Surrogate-model predictions

1. monoclinic HfO2 (P21/c), Al on Hf's site next to a vacancy of Hf: ML-HSE06 (remark: shallow levels aren't counted) 0/-1 thermodynamic level below the CBM 4.46 eV
2. β-Ga2O3, As on O's site next to Ca on Ga's site: ML-estimated HSE06 (remark: shallow levels aren't counted) depth of the +1/0 level below the CBM 1.9 eV